Surrogate-model predictions

| compound | symmetry | system | functional | remark | result |
|---|---|---|---|---|---|
| cubic diamond (C) | - | Be–P defect pair (Beᵢ–P(C)) | ML-predicted HSE06 | shallow levels aren't counted | transition level below conduction band (-1/-2) 0.01 eV |
| AlN | - | Al–Cl defect pair (Alᵢ–Cl(N)) | ML-predicted HSE06 | shallow levels aren't counted | transition level above valence band (+3/+1) 3.49 eV |
| beta-Ga₂O₃ | C2/m, no. 12 | K–O defect pair (Kᵢ–O(Ga)) | estimated HSE06 | - | binding energy (positive if they attract) (Fermi level at mid-gap) 0.73 eV |
| GaAs | F-43m | Hf migration by the interstitial mechanism, zinc-blende, charge +4 | ML-estimated r2SCAN | - | migration barrier 2.31 eV |
| 4H-SiC | P63mc | vacancy of Si next to interstitial Ni | surrogate HSE06 | shallow levels aren't counted | transition level above valence band (0/-1) 1.5 eV |
| ordered Hf₀.₅Zr₀.₅O₂ | Pc, no. 7 | H–Zn defect pair (Hᵢ–Zn(Hf)), alloy with ordered site occupancy | surrogate HSE06 | shallow levels aren't counted | transition level below conduction band (-3/-5) 0.04 eV |
| theta-Al₂O₃ | - | Se–As defect pair (Se(O)–As(O)) | surrogate HSE06 | - | binding energy (positive if they attract) (As_O(+1) + Se_O(+1) → As_O–Se_O(+2)) 1.33 eV |
| β-Si₃N₄ | - | I–C defect pair (I(N)–C(N)) | ML-predicted HSE06 | - | binding energy (positive if they attract) (Fermi level at mid-gap) 1.53 eV |